Machine-learning estimates (not calculations).

## monoclinic AlNbO₄(110) with a fcc Au(110) overlayer
ML-r2SCAN+rVV10 with HSE06 band edges results
remark: this method failed a lab check
Schottky barrier height for electrons: 1.62 eV

## tetragonal AgInSe₂(101) with a cubic TiN(100) overlayer
ML-r2SCAN+rVV10 with HSE06 band edges results
remark: this method failed a lab check
Schottky barrier height for electrons: -0.09 eV

## P4/mmm TiAl(101) on I4/mcm KN3(001)
ML-r2SCAN+rVV10 with HSE06 band edges results
remark: this method failed a lab check
Schottky barrier height for electrons: 2.64 eV

## I4/m Hf5Te4(110) on F-43m InAs(110)
ML-r2SCAN+rVV10 with HSE06 band edges results
remark: this method failed a lab check
Schottky barrier height for electrons: -0.33 eV

## hexagonal InN(0001)A with a bcc Ra(111) overlayer
ML-r2SCAN+rVV10 with HSE06 band edges results
remark: this method failed a lab check
Schottky barrier height for electrons: -0.67 eV

## C2/m Pt3Si(10-1) on Fm-3m BaO(100)
ML-r2SCAN+rVV10 with HSE06 band edges results
remark: this method failed a lab check
Schottky barrier height for electrons: 1.09 eV

## Fm-3m PaN(110) on Pm-3m BaSnO3(100)
ML-r2SCAN+rVV10 with HSE06 band edges results
remark: this method failed a lab check
Schottky barrier height for electrons: -0.84 eV

## zircon-type ZrSiO₄(110) with an orthorhombic Ti₆Ge₅(010) overlayer
ML-r2SCAN+rVV10 with HSE06 band edges results
remark: this method failed a lab check
Schottky barrier height for electrons: 1.58 eV

## monoclinic Ta₂O₅(100) with a cubic DyH₂(111) overlayer
ML-r2SCAN+rVV10 with HSE06 band edges results
remark: this method failed a lab check; 4f levels left out
Schottky barrier height for electrons: 0.30 eV

## P63/mmc V2AlC(0001) on Fd-3m MgRh2O4(110)
ML-r2SCAN+rVV10 with HSE06 band edges results
remark: this method failed a lab check
Schottky barrier height for electrons: 1.39 eV

## cubic PbS(110) with a cubic DyH₂(110) overlayer
ML-r2SCAN+rVV10 with HSE06 band edges results
remark: this method failed a lab check; 4f levels left out
Schottky barrier height for electrons: -0.49 eV

## rock-salt NiO(100) with a δ-Ni₂Si(001) overlayer
ML-r2SCAN+rVV10 with HSE06 band edges results
remark: this method failed a lab check
Schottky barrier height for electrons: 2.42 eV

## tetragonal ZrO₂(001) with a tetragonal Ti₅Te₄(100) overlayer
ML-r2SCAN+rVV10 with HSE06 band edges results
remark: this method failed a lab check
Schottky barrier height for electrons: 0.77 eV

## Pm-3m ZrIr3(100) on I-42m Cu2CdGeSe4(001)
ML-r2SCAN+rVV10 with HSE06 band edges results
remark: this method failed a lab check
Schottky barrier height for electrons: 0.34 eV

## hexagonal ZnO(112̄0) with a hexagonal TaB₂(101̄1) overlayer
ML-r2SCAN+rVV10 with HSE06 band edges results
remark: this method failed a lab check
Schottky barrier height for electrons: -0.03 eV

## TcAs₃(100) (Pnma) with a tetragonal Ta₄N₅(001) overlayer
ML-r2SCAN+rVV10 with HSE06 band edges results
remark: this method failed a lab check
Schottky barrier height for electrons: 0.37 eV

## R-3m Sb(0001) on P-3m1 La2O2S(0001)
ML-r2SCAN+rVV10 with HSE06 band edges results
remark: this method failed a lab check
Schottky barrier height for electrons: 2.53 eV

## P-3m1 Ti2O(10-10) on P63mc AlN(11-20), fit 2
ML-r2SCAN+rVV10 with HSE06 band edges results
remark: this method failed a lab check
Schottky barrier height for electrons: 2.28 eV

## cubic SrS(100) with a hexagonal Ru(101̄0) overlayer
ML-r2SCAN+rVV10 with HSE06 band edges results
remark: this method failed a lab check
Schottky barrier height for electrons: 0.75 eV

## tetragonal Ba₃In₂O₆(001) with an orthorhombic YGe(111) overlayer
ML-r2SCAN+rVV10 with HSE06 band edges results
remark: this method failed a lab check
Schottky barrier height for electrons: -0.42 eV

## monoclinic ScNbO₄(010) with a TiSi₂(010) (Cmcm) overlayer
ML-r2SCAN+rVV10 with HSE06 band edges results
remark: this method failed a lab check
Schottky barrier height for electrons: 0.73 eV

## Pm-3m Ni3Ge(111) on F-43m AlSb(111)B, fit 2
ML-r2SCAN+rVV10 with HSE06 band edges results
remark: this method failed a lab check
Schottky barrier height for electrons: 1.05 eV

## P4/nmm TaMoN(001) on P63mc GaN(10-10)
ML-r2SCAN+rVV10 with HSE06 band edges results
remark: this method failed a lab check
Schottky barrier height for electrons: 1.03 eV

## rhombohedral Al₂O₃(112̄3) with a WC-type MoP(101̄0) overlayer
ML-r2SCAN+rVV10 with HSE06 band edges results
remark: this method failed a lab check
Schottky barrier height for electrons: 4.84 eV

## Cmcm Nb2B3(010) on Pnma SrCO3(101)
ML-r2SCAN+rVV10 with HSE06 band edges results
remark: this method failed a lab check
Schottky barrier height for electrons: 1.39 eV

## P4/mmm TiAlN2(110) [rock salt (100)] on Pmn21 Cu3PSe4(010)
ML-r2SCAN+rVV10 with HSE06 band edges results
remark: this method failed a lab check
Schottky barrier height for electrons: 0.46 eV

## Fm-3m Ca(111) on Fm-3m MgO(100)
ML-r2SCAN+rVV10 with HSE06 band edges results
remark: this method failed a lab check
Schottky barrier height for electrons: 1.92 eV

## R-3m PtCoO2(0001) on P63/mmc MnTe(11-20)
ML-r2SCAN+rVV10 with HSE06 band edges results
remark: this method failed a lab check
Schottky barrier height for electrons: 0.65 eV

## cubic LaN(100) with a cubic TiC(100) overlayer
ML-r2SCAN+rVV10 with HSE06 band edges results
remark: this method failed a lab check
Schottky barrier height for electrons: -0.29 eV

## Fm-3m Ag(111) on Cmce LaOS(110)
ML-r2SCAN+rVV10 with HSE06 band edges results
remark: this method failed a lab check
Schottky barrier height for electrons: 1.95 eV

## trigonal GeO₂(101̄1) with a fcc Pd(110) overlayer, fit 4
ML-r2SCAN+rVV10 with HSE06 band edges results
remark: this method failed a lab check
Schottky barrier height for electrons: 1.75 eV

## Fm-3m Pd(111) on I-42m Zr3GeO8(001)
ML-r2SCAN+rVV10 with HSE06 band edges results
remark: this method failed a lab check
Schottky barrier height for electrons: 1.99 eV